MnCr2SnO6 (P4/mmm, no. 123) was studied in ML-r2SCAN+U (remark: without LO-TO splitting), where its highest Γ-point phonon frequency equals 708 cm^-1. GaYSe3 (Pnma) was studied in ML-DFT (r2SCAN) (remark: without LO-TO splitting), where its highest Γ-point phonon frequency equals 279 cm^-1. NaSbI4 (P2/c, no. 13) was studied in ML-r2SCAN+rVV10 (remark: without LO-TO splitting), where its highest Γ-point phonon frequency equals 177 cm^-1. Within ML-r2SCAN+rVV10, Cs2MgSe2 (Ibam, no. 72) (remark: without LO-TO splitting) is found to have a highest Γ-point phonon frequency of 309 cm^-1. Tl16Zn21Ge3S32 (C222, no. 21) was studied in ML-DFT (r2SCAN) (remark: without LO-TO splitting), where its highest Γ-point phonon frequency equals 372 cm^-1. YGa3O6 (P42/nmc) was studied in ML-DFT (r2SCAN) (remark: without LO-TO splitting), where its highest Γ-point phonon frequency equals 763 cm^-1. Within ML-r2SCAN+rVV10, Sc3AlNiPbS8 (I2_12_12_1, no. 24) (remark: without LO-TO splitting) is found to have a highest Γ-point phonon frequency of 417 cm^-1. Within ML-HSEsol, Lu5Sc5Ag4Au6S20 (P-1) (remark: without LO-TO splitting) is found to have a highest Γ-point phonon frequency of 395 cm^-1. Within ML-DFT (r2SCAN), SnWI2O9 (P-4m2, no. 115) (remark: without LO-TO splitting) is found to have a highest Γ-point phonon frequency of 920 cm^-1. Within ML-DFT (r2SCAN), ordered In0.5GaAl0.5O3 (P4_2mc, no. 105) (remark: without LO-TO splitting) is found to have a highest Γ-point phonon frequency of 759 cm^-1. Within ML-r2SCAN+rVV10, HgAl2Se2 (P-6m2, no. 187) (remark: without LO-TO splitting) is found to have a highest Γ-point phonon frequency of 464 cm^-1. Sn3Bi2Te6 (R-3m) was studied in ML-r2SCAN+rVV10 (remark: without LO-TO splitting), where its highest Γ-point phonon frequency equals 142 cm^-1. Within ML-DFT (r2SCAN), Nb2BTe4O2 (P1) (remark: without LO-TO splitting) is found to have a highest Γ-point phonon frequency of 1200 cm^-1. Within ML-HSEsol, GeCd3Si4As8 (P1, no. 1) (remark: without LO-TO splitting) is found to have a highest Γ-point phonon frequency of 429 cm^-1. Within ML-DFT (r2SCAN), Ba2Hg(BO3)2 (Ima2, no. 46) (remark: without LO-TO splitting) is found to have a highest Γ-point phonon frequency of 1296 cm^-1. Mg3Ga8Al2Sn3P16 (P23) was studied in ML-DFT (r2SCAN) (remark: without LO-TO splitting), where its highest Γ-point phonon frequency equals 423 cm^-1.